According to ML-HSE06 + SOC, Zn0.5Mg0.5S0.125Se0.875/Ge on GaAs(110) (remark: this method failed a lab check) has an electron barrier from the first layer into the second of -0.22 eV. At the ML-HSE06 + SOC level, CdS/In0.6875Al0.3125As on InAs0.875Sb0.125(001) (remark: this method failed a lab check) shows an electron barrier from the first layer into the second of 0.03 eV. According to ML-HSE06 + SOC, the Al₀.₂₅Ga₀.₇₅As₀.₆₈₇₅P₀.₃₁₂₅–Hg₀.₁₂₅Mg₀.₈₇₅S₀.₅₆₂₅Se₀.₄₃₇₅ heterointerface grown on GaAs(001) (remark: this method failed a lab check) has an electron barrier from the first layer into the second of -0.40 eV. At the ML-HSE06 + SOC level, the In₀.₇₅Al₀.₂₅P–In₀.₉₃₇₅Ga₀.₀₆₂₅P heterointerface grown on ZnSe(110) (remark: this method failed a lab check) shows an electron barrier from the first layer into the second of -0.28 eV.